Properties predicted by machine learning for known or invented materials.

Task: estimate the ML-DFT-HSE06 result for the (01-18) rhombohedral Sr4N2ClF surface in R-3m (from the bulk band edges).
Answer: ionization potential (IP) 3.14 eV

Task: estimate the ML-DFT-r2SCAN result for the (010) monoclinic Mg2ScRuO6 surface in P2_1/c (from the bulk band edges).
Answer: ionization potential (IP) 6.27 eV

Task: estimate the ML-DFT-HSE06 result for the (11-1) monoclinic SmNbO4 surface in C2/c (from the bulk band edges) (remark: 4f levels left out).
Answer: ionization potential (IP) 6.35 eV

Task: estimate the ML-DFT-HSE06 result for the (1110) tetragonal CaZn4Te5 surface in I-4m2 (from the bulk band edges).
Answer: ionization potential (IP) 5.56 eV